Surrogate-model predictions

[surrogate r²SCAN+rVV10] rhombohedral Ni3C (11-23) on top of α-CdP2 (100) (remark: this method failed a lab check: work of separation): W_sep = 1.92 J/m^2
[surrogate r²SCAN+rVV10] α-Ti3SiC2 (0001) on top of half-Heusler LiZnP (110) (remark: this method failed a lab check: work of separation): W_sep = 2.76 J/m^2
[surrogate r²SCAN+rVV10] Ce (111) in contact with GaPO4 (01−12) (berlinite structure) (remark: this method failed a lab check: a work of adhesion's change between two substrates): W_sep = 2.27 J/m^2
[surrogate r²SCAN+rVV10] pyrite-type PdSb2 (100) on top of NaCl-type LaBi (100): W_sep = 1.14 J/m^2